Calculated results with some random noise added

approximate HSE06 gives one Zn atom in place of a host Al atom and Ti on the Al sublattice on neighbouring sites in wurtzite AlN a neutral-state association energy of 3.61 eV.
approximate HSE06 gives a vacant Zr site adjacent to Nb on the Zr sublattice in m-ZrO2 (remark: the host may rearrange around Nb_Zr–v_Zr(+1); the host may rearrange around v_Zr(0); v_Zr can rearrange into a lower defect) a binding energy (Fermi level at the host's own trapped hole's level) of 0.6 eV.
approximate r2SCAN predicts that Li in interstitial configuration carrying total charge +1 in Si3N4 [P63/m] (β-phase) has an energy barrier for diffusion (excluding formation) (along [0 0 1]) of 0.37 eV.
approximate HSE06 gives a complex of Mg on the Si site and substitutional Ti on the Si sublattice in 4H-SiC [P63mc] a E(0/-1) − E_VBM of 0.07 eV.
approximate HSE06 gives the N_O-Sc_Hf complex in monoclinic HfO2 [P21/c] (remark: N_O–Sc_Hf(+4) has rearranged away from the named sites) a fixed-charge binding energy for N_O(+4) + Sc_Hf(0) → N_O–Sc_Hf(+4) of 1.65 eV.
approximate HSE06 gives a single B atom replacing Ga next to Mn at a site normally held by Ga in wurtzite GaN a pair binding energy for a Fermi level at the valence band's top of 0.33 eV.
approximate HSE06 gives O occupying one C site with Mg on the C sublattice as its nearest neighbour in diamond (C) a defect-pair binding energy for Mg_C(-1) + O_C(0) → Mg_C–O_C(-1) of 6.09 eV.
approximate HSE06 predicts that Ga on the Al site in alpha-Al2O3 has a ε(+1/0) above the valence band maximum of 0.07 eV.
approximate HSE06 predicts that a H_i interstitial beside the O vacancy in crystalline InGaZnO4, with Ga and Zn ordered in rows (remark: v_O–H_i(+3) may not be converged) has a binding energy (positive if they attract) (Fermi level at mid-gap) of -0.35 eV.
approximate HSE06 predicts that a complex of fluorine at an oxygen site and scandium on the magnesium site in rock-salt MgO has a reaction energy gain for F_O(+1) + Sc_Mg(+1) → F_O–Sc_Mg(+2) of -1.04 eV.
approximate HSE06 gives a vacancy of S next to a vacancy of S in 2H-WS2 (remark: v_S–v_S(-2) has its parts in two layers) a transition level for -1/-2 relative to the VBM of 1.08 eV.
approximate HSE06 predicts that Ag on Si's site next to interstitial H in silicon has a 0/-1 level, VBM-referenced of 0.94 eV.
approximate HSE06 gives a F_O substitution paired with substitutional Ti on the Hf sublattice in hafnon, HfSiO4 a depth of the +1/0 level below the CBM of 3.91 eV.
approximate HSE06 predicts that N at an O site beside Al substituting for Y in cubic Y2O3 has a transition level below conduction band (0/-1) of 2.72 eV.
approximate HSE06 gives Ga substituting for As and the Se-on-As substitution on neighbouring sites in zinc-blende GaAs a thermodynamic 0/-1 level above the valence band of 0.74 eV.
approximate HSE06 predicts that Nb migration by the vacancy mechanism in GeO2 [P42/mnm] (rutile, on Ge's site, paired with a vacancy of Ge, charge -3) has an energy barrier for diffusion (excluding formation) (along [0 0 1]) of 4.14 eV.
approximate r2SCAN predicts that the +2 state of Ni interstitial in wurtzite ZnO (unpaired electrons: 2) has a migration enthalpy (within the (0 0 1) plane) of 1.16 eV.
approximate HSE06 gives the 1NN complex of Y substituting for Hf with the La_Zr substitutional defect in HfZrO4 [Pc] (an ordered alloy) (remark: the host may rearrange around La_Zr–Y_Hf(+2); the host may rearrange around La_Zr–Y_Hf(+1)) a (+2/+1) level measured from the valence band maximum of 0.12 eV.
approximate HSE06 predicts that the Mg_In-N_O pair in bixbyite In2O3 [Ia-3] (remark: at or just beyond a band edge in HSE06) has a ε(-1/-2) − E_V of 3 eV.